Estimates, from a fitted model

Columns: ML-estimated band gap [electron-volts]; ML-estimated highest phonon frequency [cm-1]; ML-estimated thermal conductivity [W/(cm K)]
HgPdCl4, 2.32 380 0.009
CdSe<sub>0.79</sub>S<sub>0.21</sub>, 1.82 270 0.042
Sn<sub>0.995</sub>Sb<sub>0.005</sub>O<sub>2</sub>, 3.82 790 0.8
Co1 La2 O6 W1 (P2<sub>1</sub>/c), 0.66 690 0.025
DyP<sub>0.5</sub>As<sub>0.5</sub>O<sub>4</sub>, 6.33 1000 0.068
Eu2 Fe1 Te4 (C2/m), 0.39 190 0.009
Br1 H2 S2 Tb1, 3.36 1900 0.013
Na<sub>1.5</sub>K<sub>1.5</sub>WClO<sub>4</sub>, 5.04 930 0.013
Mg<sub>1.8</sub>Cd<sub>1.2</sub>P<sub>2</sub>, 1.60 310 0.025
Sr<sub>2</sub>Al<sub>0.4</sub>Mn<sub>1.6</sub>O<sub>5</sub>, 2.01 760 0.023
Mg<sub>2</sub>Pr<sub>3</sub>Ta<sub>0.75</sub>Sb<sub>2.25</sub>O<sub>14</sub>, 4.09 800 0.020
Ga2 S6 Si1 Sr1, 3.64 550 0.010
Al<sub>0.8</sub>Ho<sub>1.2</sub>O<sub>3</sub>, 6.20 830 0.049
FeI3, 2.65 210 0.011
CsCu0.75Li0.25ZrS3, 1.50 400 0.008
Li2Cd0.6Zn0.4SiS4, 3.69 550 0.023
Li1 O7 Se2 Ta1, 4.41 950 0.018
Mg0.98Li0.02F2, 12.30 530 0.18
Rb2Mg3I8, 4.59 260 0.0052
K2 O11 S2 Se2, 4.56 1200 0.013
Sn<sub>0.82</sub>Al<sub>0.18</sub>O<sub>2</sub>, 4.14 820 0.23
Mg1 N2 Sr1 Zn1, 2.17 610 0.040
K0.8Rb0.2HgSb (P63/mmc), 0.26 160 0.010
Ga<sub>1.69</sub>Fe<sub>0.31</sub>O<sub>3</sub>, 3.16 750 0.073